Machine-learning estimates, not calculations

Task: estimate the ML-estimated HSE06 result for an empty In lattice site with Sr substituting for In as its nearest neighbour in bixbyite In2O3 (space group Ia-3) (remark: shallow levels aren't counted).
Answer: ε(0/-1) referenced to the valence band edge 1.48 eV

Q: What does ML-HSE06 give for In on Hf's site next to La on Hf's site in polar orthorhombic HfO2 (remark: shallow levels aren't counted)?
A: The thermodynamic +1/0 level above the valence band is 0.52 eV.